# Properties predicted by machine learning for known or invented materials (not first-principles results)

Formula	Space group	System	Theory	Remark	Result
triclinic HZO(001) [baddeleyite (001)] grown on tungsten disilicide (001)	-	-	ML-r²SCAN+rVV10	this method failed a lab check	work of separation 2.10 J/m^2
ZrW2O8	P213, cubic	Nb_Zr	ML-HSE06	further charges may be stable	acceptor ionization energy (0/−) 4.49 eV
lithium(110) on top of titanium monoboride (210) (FeB structure)	-	-	ML-r²SCAN+rVV10	this method failed a lab check	work of separation 2.06 J/m^2
AgSnO(AsO4)	C2/c, monoclinic	Ba_Ag	ML-HSE06	further charges may be stable	(+/0) level relative to the valence band maximum 2.31 eV
SrLaInScO5Cl	Pcca, orthorhombic	-	ML-r²SCAN+rVV10	-	ΔE_f -3.15 eV/atom
a-As10Sb31Se59	-	-	ML-r2SCAN	a learned potential made the glass	static relative permittivity 23.8
Sb3O2S3	I4/mmm, tetragonal	-	ML-r²SCAN+rVV10	-	predicted energy gap 0.00 eV
TaVO5(010) grown on copper gallium sulfide (101)	-	-	ML-r²SCAN+rVV10	this method failed a lab check	work of separation 0.63 J/m^2